ML-r2SCAN with HSE06's shift predicts that silicon aluminum phosphorus oxide glass (Al/(Si+Al+P) = 0.32, P/(Si+Al+P) = 0.11) (remark: a learned potential made the glass; this method failed a lab check) has an estimated E$_{Tauc}$ of 6.9 eV.
ML-r2SCAN with HSE06's shift predicts that silicon magnesium phosphorus germanium oxide glass (Mg/(Si+Mg+P+Ge) = 0.17, P/(Si+Mg+P+Ge) = 0.04, Ge/(Si+Mg+P+Ge) = 0.04) (remark: a learned potential made the glass; this method failed a lab check) has an estimated E$_{Tauc}$ of 6.1 eV.
ML-r2SCAN with HSE06's shift predicts that amorphous Sn42Zn32Fe26 oxide (remark: a learned potential made the glass; this method failed a lab check) has an estimated E$_{Tauc}$ of 2.6 eV.
ML-r2SCAN with HSE06's shift predicts that Ge-Si-As glass (15 at.% Si and 4 at.% As, balance Ge) (remark: a learned potential made the glass; this method failed a lab check) has an estimated E$_{Tauc}$ of 0.6 eV.
ML-r2SCAN with HSE06's shift predicts that Sb-Se-Te glass (34 at.% Se and 30 at.% Te, balance Sb) (remark: a learned potential made the glass; this method failed a lab check) has an estimated E$_{Tauc}$ of 0.9 eV.
ML-r2SCAN with HSE06's shift gives GaBaAlON glass (26.5 at.% Ga, 16.6 at.% Ba, 1.8 at.% Al, 46.8 at.% O and 8.3 at.% N) (remark: a learned potential made the glass; this method failed a lab check) an estimated E$_{Tauc}$ of 3.4 eV.
ML-r2SCAN with HSE06's shift gives amorphous Hf88Zr12 oxynitride with 38% N (remark: a learned potential made the glass; this method failed a lab check) an estimated E$_{Tauc}$ of 3.4 eV.
ML-r2SCAN with HSE06's shift predicts that hafnium zirconium aluminum oxide glass (Zr/(Hf+Zr+Al) = 0.29, Al/(Hf+Zr+Al) = 0.23) (remark: a learned potential made the glass; this method failed a lab check) has an estimated E$_{Tauc}$ of 5.4 eV.
ML-r2SCAN with HSE06's shift predicts that silicon phosphorus hafnium oxide glass (P/(Si+P+Hf) = 0.18, Hf/(Si+P+Hf) = 0.07) (remark: a learned potential made the glass; this method failed a lab check) has an estimated E$_{Tauc}$ of 6.9 eV.
ML-r2SCAN with HSE06's shift gives HfCaON glass (20.9 at.% Hf, 19.3 at.% Ca, 56.7 at.% O and 3 at.% N) (remark: a learned potential made the glass; this method failed a lab check) an estimated E$_{Tauc}$ of 4.7 eV.
ML-r2SCAN with HSE06's shift predicts that lutetium tantalum tungsten oxide glass (Ta/(Lu+Ta+W) = 0.41, W/(Lu+Ta+W) = 0.13) (remark: a learned potential made the glass; this method failed a lab check) has an estimated E$_{Tauc}$ of 4.5 eV.
ML-r2SCAN with HSE06's shift predicts that amorphous Hf45Al30Y20La5 oxynitride with 24% N (remark: a learned potential made the glass; this method failed a lab check) has an estimated E$_{Tauc}$ of 4.0 eV.
ML-r2SCAN with HSE06's shift predicts that ITZO glass (Sn:In:Zn = 84:10:6) (remark: a learned potential made the glass; this method failed a lab check) has an estimated E$_{Tauc}$ of 2.1 eV.
ML-r2SCAN with HSE06's shift predicts that SiTaAlON glass (23 at.% Si, 9.6 at.% Ta, 5.8 at.% Al, 27.7 at.% O and 33.9 at.% N) (remark: a learned potential made the glass; this method failed a lab check) has an estimated E$_{Tauc}$ of 3.7 eV.
ML-r2SCAN with HSE06's shift predicts that tungsten silicon oxide glass (Si/(W+Si) = 0.37) (remark: a learned potential made the glass; this method failed a lab check) has an estimated E$_{Tauc}$ of 4.2 eV.
ML-r2SCAN with HSE06's shift gives aluminum niobium boron oxide glass (Nb/(Al+Nb+B) = 0.38, B/(Al+Nb+B) = 0.15) (remark: a learned potential made the glass; this method failed a lab check) an estimated E$_{Tauc}$ of 4.4 eV.